# Values estimated by a neural network for materials that may not exist (not first-principles results)

The Cl(S) defect in Cu₂HgSiS₄ in No. 31 was studied in ML-HSE (remark: further charges may be stable), where its (0/-) acceptor level above the valence band equals 1.5 eV. Os(0001) on Al-ended Ti2AlN(0001) (211 MAX structure) was studied in ML-r2SCAN+rVV10 (remark: this method failed a lab check), where its work of separation W_sep equals 4.8 J/m². RbNaNpCl6 in P-31c was studied in ML-r2SCAN+rVV10, where its formation energy equals -2.2 eV/atom. a β-Al₀.₂₅In₀.₂₅Ga₁.₅O₃/β-Al₁.₂₅In₀.₅Ga₀.₂₅O₃ heterostructure, (001) orientation, at the in-plane lattice constant of β-Al₁.₂₅Ga₀.₇₅O₃ was studied in an ML model of a dielectric-dependent hybrid with spin–orbit coupling (remark: this method failed a lab check), where its CBM of β-Al₁.₂₅In₀.₅Ga₀.₂₅O₃ relative to β-Al₀.₂₅In₀.₂₅Ga₁.₅O₃ equals 0.4 eV. Within ML-r2SCAN+rVV10, CsRbH₂Cl₄ in No. 97 is found to have an effective mass of holes of 3 m₀. Sr4AlWO8 in Cmmm was studied in ML-r2SCAN and HSE06, where its static dielectric constant ε_0 equals 19. amorphous Ge24Ga22Se54 was studied in ML-HSE (remark: a learned potential made the glass), where its predicted band gap excluding tail states equals 2.2 eV. Within ML-r²SCAN, SrMo₂O₇ in No. 40 is found to have a κ_L (avg., isotopically pure, 300 K, r2SCAN-BTE) of 1.0 W/m-K. Within ML-r2SCAN+D3, amorphous Te₀.₄₆Se₀.₂₅Sb₀.₂₁Ga₀.₀₈ (remark: a learned potential made the glass) is found to have a predicted band gap excluding tail states of 1.0 eV. La₂YAg₉Se₉ in No. 4 was studied in ML-r²SCAN, where its static dielectric constant ε_0 equals 18. Si0.9375Sn0.0625/Si0.09375Ge0.90625 on Si0.0625Ge0.9375(001) was studied in ML-HSE06 with spin–orbit coupling (remark: this method failed a lab check), where its CBM of Si₀.₀₉₃₇₅Ge₀.₉₀₆₂₅ relative to Si₀.₉₃₇₅Sn₀.₀₆₂₅ equals 0.6 eV. Within ML-r2SCAN+rVV10, Fd-3m Bi2Ru2O7(111) on Fm-3m Cu(110), fit 2 (remark: this method failed a lab check) is found to have a work of separation W_sep of 1.9 J/m². SeS₂Cl₃O₆F₃ in No. 29 was studied in ML-r2SCAN+rVV10, where its m_e* equals 9 m₀. Within ML-r2SCAN+D3, amorphous Ga₀.₅₇Ge₀.₁₇Si₀.₁₇As₀.₀₉ (remark: a learned potential made the glass) is found to have a predicted band gap excluding tail states of 1.6 eV. Within ML-r²SCAN, Zn₁₂In₃Bi in No. 123 is found to have a plasma frequency of 8.4 eV. amorphous zinc yttrium silicon oxynitride (Zn₀.₆Y₀.₂₃Si₀.₁₇O₀.₉₃₅N₀.₂₃₄) was studied in ML-r2SCAN+rVV10 (remark: a learned potential made the glass), where its modulus of elasticity in tension equals 101 GPa. Pa-3 CuS2(110) on R-3m MgAl2Se4(0001), fit 2 was studied in ML-r2SCAN+rVV10 with HSE06 band edges (remark: this method failed a lab check), where its Schottky barrier to the conduction band equals 1.6 eV. Within ML-r²SCAN, the interface between crystalline Ni₃Ir and Al₂O₃, with 7 interfacial O atoms per nm² (remark: a learned potential made the glass) is found to have an unrelaxed interfacial separation energy per unit area of 1.6 J/m². Within ML-r2SCAN+rVV10, amorphous Te₀.₄Hf₀.₃₈Si₀.₂₂ (remark: a learned potential made the glass) is found to have a material density of 8.2 g/cm3. Tl₂EuI₄ in No. 55 was studied in ML-r2SCAN+rVV10, where its formation energy equals -1.2 eV/atom. Within ML-r²SCAN, amorphous SiO₂/HfO₂ with a mixed-oxide dipole layer (75% Sn, 25% Sr) (remark: a learned potential made the glass; this method failed a lab check; the HfO2 is largely crystalline) is found to have a ΔVt of -0.35 V. Cu (001) deposited on Ta₂C (01−11) was studied in ML-r2SCAN+rVV10 (remark: this method failed a lab check), where its work of separation W_sep equals 3.5 J/m². Within ML-r2SCAN+rVV10, RbNaLa₂Br₈ in No. 10 is found to have a m_e* of 28 m₀. amorphous Ni62Ta38 was studied in ML-r²SCAN (remark: a learned potential made the glass), where its energy of formation ΔE_f equals -0.1 eV/atom. SrCuScSe₃ in No. 119 was studied in ML-r²SCAN, where its static dielectric constant ε_0 equals 19. Within ML-r²SCAN, amorphous Fe₀.₈₁B₀.₁₁Ta₀.₀₈ (remark: a learned potential made the glass) is found to have a material density of 8.7 g/cm3. MnGe₁₆MoSn₆O₄₈ in No. 1 was studied in ML-HSE, where its predicted band gap equals 1.9 eV. Within ML-r2SCAN with HSE06 band edges, Nb₂AlC in contact with AlGaN₂ (0001) (remark: this method failed a lab check) is found to have a Schottky barrier to the conduction band of 1.6 eV. The (010) surface of MoAu6In5 in Cmmm was studied in ML-RPBE, where its E_ads(S) from RPBE equals -0.2 eV. Within ML-r2SCAN+rVV10 and HSE06, C2H10F10N2Hf2 in C2/c is found to have a static dielectric constant ε_0 of 6.3. Nb8Ag5Hg2W8O48 in P2/m was studied in ML-r²SCAN (remark: without LO-TO splitting), where its highest Γ-point phonon frequency equals 973 1/cm. Within ML-r²SCAN, Ti₂₀Zr₇C₂₆ in No. 225 is found to have a shear modulus μ of 184 GPa.